{"compound": "amorphous Hf0.5Al0.26Zr0.24O1.87", "method": "ML-r2SCAN with HSE06's shift", "remark": "a learned potential made the glass; this method failed a lab check", "estimated Tauc gap [eV]": 5.39}
{"compound": "amorphous Ti64Te36 oxide", "method": "ML-r2SCAN with HSE06's shift", "remark": "a learned potential made the glass; this method failed a lab check", "estimated Tauc gap [eV]": 3.66}
{"compound": "amorphous Hf0.85Lu0.15O1.93", "method": "ML-r2SCAN with HSE06's shift", "remark": "a learned potential made the glass; this method failed a lab check", "estimated Tauc gap [eV]": 5.48}
{"compound": "amorphous aluminum lanthanum hafnium yttrium oxynitride (Al0.75La0.11Hf0.09Y0.05O1.067N0.319)", "method": "ML-r2SCAN with HSE06's shift", "remark": "a learned potential made the glass; this method failed a lab check", "estimated Tauc gap [eV]": 4.70}
{"compound": "amorphous Te0.44Si0.34S0.22", "method": "ML-r2SCAN with HSE06's shift", "remark": "a learned potential made the glass; this method failed a lab check", "estimated Tauc gap [eV]": 1.48}
{"compound": "amorphous Se0.45As0.28Te0.27", "method": "ML-r2SCAN with HSE06's shift", "remark": "a learned potential made the glass; this method failed a lab check", "estimated Tauc gap [eV]": 1.06}
{"compound": "amorphous Na51Y49 oxide", "method": "ML-r2SCAN with HSE06's shift", "remark": "a learned potential made the glass; this method failed a lab check", "estimated Tauc gap [eV]": 4.35}
{"compound": "amorphous Ta0.63Ge0.37O2.31", "method": "ML-r2SCAN with HSE06's shift", "remark": "a learned potential made the glass; this method failed a lab check", "estimated Tauc gap [eV]": 4.92}
{"compound": "amorphous Hf0.61Al0.24Si0.15O1.88", "method": "ML-r2SCAN with HSE06's shift", "remark": "a learned potential made the glass; this method failed a lab check", "estimated Tauc gap [eV]": 5.73}
{"compound": "amorphous Al0.76Na0.24O1.26", "method": "ML-r2SCAN with HSE06's shift", "remark": "a learned potential made the glass; this method failed a lab check", "estimated Tauc gap [eV]": 5.20}
{"compound": "amorphous Zn0.54Si0.28W0.18O1.64", "method": "ML-r2SCAN with HSE06's shift", "remark": "a learned potential made the glass; this method failed a lab check", "estimated Tauc gap [eV]": 4.31}
{"compound": "amorphous Zr0.54Al0.28Hf0.18O1.86", "method": "ML-r2SCAN with HSE06's shift", "remark": "a learned potential made the glass; this method failed a lab check", "estimated Tauc gap [eV]": 5.27}
{"compound": "amorphous Te0.68Nb0.32O2.16", "method": "ML-r2SCAN with HSE06's shift", "remark": "a learned potential made the glass; this method failed a lab check", "estimated Tauc gap [eV]": 3.58}
{"compound": "amorphous Ge77Al23 oxide", "method": "ML-r2SCAN with HSE06's shift", "remark": "a learned potential made the glass; this method failed a lab check", "estimated Tauc gap [eV]": 4.61}
{"compound": "amorphous Y0.78Si0.22O1.61", "method": "ML-r2SCAN with HSE06's shift", "remark": "a learned potential made the glass; this method failed a lab check", "estimated Tauc gap [eV]": 5.64}
{"compound": "amorphous W0.69Si0.12Ge0.11Zn0.08O2.61", "method": "ML-r2SCAN with HSE06's shift", "remark": "a learned potential made the glass; this method failed a lab check", "estimated Tauc gap [eV]": 4.18}
{"compound": "amorphous Ge50Co34Bi8Ta8 oxide", "method": "ML-r2SCAN with HSE06's shift", "remark": "a learned potential made the glass; this method failed a lab check", "estimated Tauc gap [eV]": 4.43}
{"compound": "amorphous Zr88Mo6Al6 oxide", "method": "ML-r2SCAN with HSE06's shift", "remark": "a learned potential made the glass; this method failed a lab check", "estimated Tauc gap [eV]": 4.31}
{"compound": "amorphous Si67Mg28Ba5 oxide", "method": "ML-r2SCAN with HSE06's shift", "remark": "a learned potential made the glass; this method failed a lab check", "estimated Tauc gap [eV]": 6.34}
{"compound": "amorphous Bi0.41W0.32Nb0.27O2.25", "method": "ML-r2SCAN with HSE06's shift", "remark": "a learned potential made the glass; this method failed a lab check", "estimated Tauc gap [eV]": 3.82}
{"compound": "amorphous As44S56", "method": "ML-r2SCAN with HSE06's shift", "remark": "a learned potential made the glass; this method failed a lab check", "estimated Tauc gap [eV]": 1.98}
{"compound": "amorphous silicon magnesium boron oxynitride (Si0.92Mg0.05B0.03O0.85N0.724)", "method": "ML-r2SCAN with HSE06's shift", "remark": "a learned potential made the glass; this method failed a lab check", "estimated Tauc gap [eV]": 5.16}
{"compound": "amorphous Hf28Sr27Al27Sc18 oxide", "method": "ML-r2SCAN with HSE06's shift", "remark": "a learned potential made the glass; this method failed a lab check", "estimated Tauc gap [eV]": 5.58}
{"compound": "amorphous Hf0.5Y0.35Ge0.15O1.82", "method": "ML-r2SCAN with HSE06's shift", "remark": "a learned potential made the glass; this method failed a lab check", "estimated Tauc gap [eV]": 5.36}
{"compound": "amorphous Se0.93Ge0.04In0.03", "method": "ML-r2SCAN with HSE06's shift", "remark": "a learned potential made the glass; this method failed a lab check", "estimated Tauc gap [eV]": 1.44}
{"compound": "amorphous Hf0.49Ti0.28Ta0.14Mg0.09O1.98", "method": "ML-r2SCAN with HSE06's shift", "remark": "a learned potential made the glass; this method failed a lab check", "estimated Tauc gap [eV]": 4.35}
{"compound": "amorphous Se0.38Ge0.37Sb0.25", "method": "ML-r2SCAN with HSE06's shift", "remark": "a learned potential made the glass; this method failed a lab check", "estimated Tauc gap [eV]": 0.52}
{"compound": "amorphous Ge14Se28Te58", "method": "ML-r2SCAN with HSE06's shift", "remark": "a learned potential made the glass; this method failed a lab check", "estimated Tauc gap [eV]": 0.79}
{"compound": "amorphous Si78Mg22 oxynitride with 38% N", "method": "ML-r2SCAN with HSE06's shift", "remark": "a learned potential made the glass; this method failed a lab check", "estimated Tauc gap [eV]": 5.32}
{"compound": "amorphous P68Co16K16 oxide", "method": "ML-r2SCAN with HSE06's shift", "remark": "a learned potential made the glass; this method failed a lab check", "estimated Tauc gap [eV]": 5.14}
{"compound": "amorphous Se0.79S0.17Si0.04", "method": "ML-r2SCAN with HSE06's shift", "remark": "a learned potential made the glass; this method failed a lab check", "estimated Tauc gap [eV]": 1.57}
{"compound": "amorphous silicon lanthanum boron oxynitride (Si0.6La0.26B0.14O0.445N0.903)", "method": "ML-r2SCAN with HSE06's shift", "remark": "a learned potential made the glass; this method failed a lab check", "estimated Tauc gap [eV]": 4.17}